This document contains no calculations or measurements, only machine-learned estimates of what each named method would give. Some random noise has been added.

With ML-DFT (r2SCAN), the relaxed separation work for the TiN (001)/N-terminated tungsten carbide-structured TaN (10-12) interface with 11.7 atoms/nm² of N (remark: not checked against measurements) is about 0.44 J m⁻².
Our ML-hybrid DFT (HSE06) estimate of the binding energy of the added interstitial for an extra S atom between lattice sites bound to a vacant site bordered by two Te in substitutional positions in diamond cubic Si (Fd-3m) (remark: all defects neutral) is 3.6 eV.
This section concerns Nb on Si's site next to interstitial Sc in diamond cubic Si (Fd-3m), whose association energy for neutral pair from neutral constituents (> 0 is attractive) in ML-hybrid DFT (HSE06) is about 1.52 eV.
Entry for the nitrogen–manganese complex (N_{Ge}–Mn_{Ge}) in zinc-blende GeSi (F4̄3m, ordered alloy): ML-hybrid DFT (HSE06) binding energy (positive if they attract) (between neutral defects) = 2.0 eV.
Within the ML-hybrid DFT (HSE06) approximation, the binding energy Eb (neutral pair from neutral constituents, energy released on pairing) for vanadium on Ge's site next to interstitial Hf in diamond-cubic Ge (Fd-3m) takes the value 1.7 eV.
The ML-r2SCAN+rVV10 functional places the relaxed separation work for the Mo (110)-on-polar orthorhombic hafnia-structured ZrO2 (210) interface carrying 6.0 C atoms per square nanometre (remark: this method failed a lab check: a work of adhesion's change between two substrates) at 1.2 J m⁻².
